| Crystal | Space group | System | Theory | Remark | Result |
|---|---|---|---|---|---|
| Tl(0001) bonded to pseudobrookite-type Ta<sub>3</sub>N<sub>5</sub>(011) | - | - | ML-r2SCAN+rVV10 | this method failed a lab check | ideal work of separation 0.7 J m-2 |
| V<sub>3</sub>B<sub>2</sub>(110) on BaAl<sub>2</sub>O<sub>4</sub>(0001) | - | - | ML-r2SCAN+rVV10 with HSE06 band edges | this method failed a lab check | Schottky barrier to the conduction band 1.1 eV |
| BeHfO<sub>3</sub> | R-3c | - | ML-r2SCANh | - | formation energy -3.4 eV per atom |
| V<sub>5</sub>Ge | P4<sub>2</sub>/mmc | interstitial vanadium diffusion, path: the easiest | ML-r2SCAN on a learned potential's paths | - | migration barrier 0.1 eV |
| amorphous Zr58Al28Ta14 oxide | - | - | ML-r2SCAN+rVV10 | a learned potential made the glass | Young's modulus of elasticity 137 GPa |
| amorphous 41.5Nb<sub>2</sub>O<sub>5</sub>-40BaO-6.7Al<sub>2</sub>O<sub>3</sub>-11.9SiO<sub>2</sub> (mol%) | - | - | ML-r2SCAN+rVV10 | a learned potential made the glass | Young's modulus of elasticity 58 GPa |
| Ba4SbBr3 | P2/c | - | ML-r2SCAN+rVV10 | - | ω<sub>p</sub> 3.1 eV |
| Rb3TcH8 | I-42m | - | ML-HSE06 | - | high-frequency dielectric constant 2.9 |
| Sr<sub>3</sub>Li<sub>2</sub>U<sub>2</sub>MoN<sub>8</sub> | P2<sub>1</sub> | - | ML-r²SCAN | - | electron band mass 4 m_e |
| CdS<sub>0.375</sub>Se<sub>0.5625</sub>Te<sub>0.0625</sub>–CdMgSe (Cd content 81.25%) heterointerface on a (001) GaSb substrate | - | - | ML-HSE06 + SOC | this method failed a lab check | valence band step from Cd<sub>0.8125</sub>Mg<sub>0.1875</sub>Se to CdS<sub>0.375</sub>Se<sub>0.5625</sub>Te<sub>0.0625</sub> 0.1 eV |
| CaMgSi | Pnma | substitutional La impurity at the Ca site | ML-HSE06 | further charges may be stable | ε(+/0) − E<sub>v</sub> 0.3 eV |
| ordered Zn<sub>0.5</sub>Hg<sub>0.5</sub>Ga<sub>2</sub>Se<sub>4</sub> | P4/mbm | - | ML-r2SCAN+rVV10 | - | predicted energy band gap 1.4 eV |
| Zr<sub>2</sub>Co<sub>5</sub>B<sub>4</sub> | Fmmm | - | ML-r²SCAN | - | ω<sub>p</sub> 3.1 eV |
| Pd5Cu6Au | Cmmm | - | ML-r²SCAN | - | average linear thermal expansion coefficient at 300 K 14 ×10⁻⁶ K⁻¹ |
| amorphous 31.6Al<sub>2</sub>O<sub>3</sub>-60.5MgO-7.9TiO<sub>2</sub> (mol%) | - | - | an ML model of a learned potential | - | density (d) 2.9 g/cm³ |
| Pb<sub>2</sub>MnBr<sub>6</sub> | C2/m | - | ML-HSE06 | - | high-frequency dielectric constant 4.4 |
| a-SiO<sub>2</sub>/a-HfO<sub>2</sub> (oxide layer: 50% Ac + 50% Pm) | - | - | ML-r²SCAN | a learned potential made the glass; this method failed a lab check; the HfO2 is largely crystalline | V<sub>t</sub> shift -0.58 V |
| ordered Cd<sub>0.2</sub>Mg<sub>0.8</sub>Se<sub>0.8</sub>S<sub>0.2</sub> | Imm2 | (100)-oriented surface | an ML model of the study of adsorption in HSE06 (starting from r2SCAN's structures) | - | CO adsorption energy (HSE06) -0.3 eV |
| Y(0001) bonded to C40-type TaSi<sub>2</sub>(10−11) | - | - | ML-r2SCAN+rVV10 | this method failed a lab check | ideal work of separation 3.3 J m-2 |
| ordered TiPdGe<sub>0.5</sub>Si<sub>0.5</sub> | Pmn2<sub>1</sub> | - | ML-r²SCAN | - | formation energy -0.7 eV per atom |
| crystalline Sr3TaC4 on amorphous HfO2 | - | - | ML-r²SCAN | a learned potential made the glass; this method failed a lab check | metal gate effective work function 3.4 eV |
| PtCoO<sub>2</sub>(0001) on RuGa<sub>2</sub>(010) | - | - | ML-r2SCAN+rVV10 with HSE06 band edges | this method failed a lab check | Schottky barrier to the conduction band 0.8 eV |
| Ni<sub>3</sub>S<sub>2</sub>(10-11) on Zn<sub>3</sub>Mo<sub>2</sub>O<sub>9</sub>(001) | - | - | ML-r2SCAN+rVV10 with HSE06 band edges | this method failed a lab check | Schottky barrier to the conduction band 1.7 eV |
| TiAl(101) bonded to Si<sub>3</sub>N<sub>4</sub>(10−10) (α-silicon nitride type) | - | - | ML-r2SCAN+rVV10 with HSE06 band edges | - | Schottky barrier to the conduction band 3.5 eV |
| InGaO<sub>3</sub>(0001)/TlSe(110) heterointerface | - | - | ML-r2SCAN+rVV10 with HSE06 band edges | - | valence band step from TlSe to InGaO<sub>3</sub> -3.3 eV |
| a-As<sub>47</sub>Ge<sub>9</sub>Se<sub>44</sub> | - | - | ML-r2SCAN+rVV10 | a learned potential made the glass | mass per unit volume 4.5 g/cm³ |
| Se<sub>2</sub>S<sub>7</sub> | Imm2 | - | ML-r2SCAN+rVV10 | - | bulk modulus B 12 GPa |
| Ca2TaSi6N11 | P4bm | - | ML-r²SCAN | - | bulk modulus B 156 GPa |
| Tb<sub>2</sub>CaO<sub>4</sub> | Cmce | - | ML-r2SCAN+U | - | formation energy -3.7 eV per atom |
| GeF₆O₃ThH₄ | P2₁/c | - | ML-r²SCAN | - | predicted energy band gap 6.5 eV |
| Mn<sub>7</sub>Cr<sub>2</sub>Cu<sub>8</sub>Pd<sub>2</sub>O<sub>21</sub> | C2/c | - | ML-HSE06 | - | predicted energy band gap 1.6 eV |
| Cu<sub>2</sub>Te<sub>2</sub>As<sub>3</sub>Ir<sub>3</sub> | P6/mmm | - | ML-r2SCAN+rVV10 | - | shear modulus 44 GPa |